Estimates for ideal, clean interfaces

RbTmS₂ (101̄4) with a TiTe₂ (0001) overlayer; estimated r2SCAN+rVV10 (remark: this method failed a lab check: work of separation); work per unit area to separate the interface into two free surfaces 0.3 J/m^2